Neural-network predictions for real and hypothetical materials (not first-principles results).

When In2Li2GeSe6 in Cc is calculated with ML-r²SCAN+rVV10, the electron effective mass m* is 0.35 m0. We ran ML-r2SCAN on BiNi2MnTiO9 in P-1 and found that its electron effective mass m* is 2.30 m0. We ran ML-r²SCAN+rVV10 on Sr2Hf3Se8 in C2/m and found that its electron effective mass m* is 0.73 m0. We ran ML-r²SCAN+rVV10 on BeCl2 in Ibam and found that its electron effective mass m* is 0.59 m0. We ran ML-r²SCAN+U on VTiScO4 in P-1 and found that its electron effective mass m* is 3.9 m0. We ran ML-r2SCAN on Ba2SrF6 in Immm and found that its electron effective mass m* is 0.56 m0. When SrCu(SeO4)2 in P-1 is calculated with ML-r2SCAN, the electron effective mass m* is 20.5 m0. We ran ML-r2SCAN on Fe4CaBaSe4S4 in P2_1/c and found that its electron effective mass m* is 10.7 m0. We ran ML-r2SCAN on CsDy6GaSe11 in I-4m2 and found that its electron effective mass m* is 0.43 m0. We ran ML-r2SCAN on BeBa30CaO32 in P4/mmm and found that its electron effective mass m* is 0.61 m0. When CoZn2SrF8 in R32 is calculated with ML-r²SCAN+U, the electron effective mass m* is 0.60 m0. When PClF8 in Fdd2 is calculated with ML-r²SCAN+rVV10, the electron effective mass m* is 7.0 m0. When InCr3Te3 in P63/m is calculated with ML-r2SCAN, the electron effective mass m* is 0.65 m0. When BaHBr in P4/nmm is calculated with ML-r2SCAN, the electron effective mass m* is 0.50 m0. We ran ML-r²SCAN+U on MoTa3Pa3SO19 in Cmcm and found that its electron effective mass m* is 4.4 m0. When UPbNa2O6 in Fm-3m is calculated with ML-r2SCAN, the electron effective mass m* is 5.0 m0. We ran ML-r2SCAN on Al8CaSrO14 in P-31m and found that its electron effective mass m* is 0.44 m0. We ran ML-r²SCAN+rVV10 on C3H5CdNO2S in P2_12_12_1 and found that its electron effective mass m* is 1.51 m0. When S17H14AgN2O4 in P-1 is calculated with ML-r²SCAN+rVV10, the electron effective mass m* is 11.3 m0. When GePSe3 in R-3 is calculated with ML-r²SCAN+rVV10, the electron effective mass m* is 0.42 m0. When C36H26N8 in P-1 is calculated with ML-r²SCAN+rVV10, the electron effective mass m* is 5.7 m0. When TaCd2TlO6 in R3 is calculated with ML-r2SCAN, the electron effective mass m* is 0.32 m0. We ran ML-r²SCAN+U on Mn4NiO5 in I4/m and found that its electron effective mass m* is 0.41 m0. We ran ML-r2SCAN on Hg2NaO2At in P6_222 and found that its electron effective mass m* is 0.32 m0.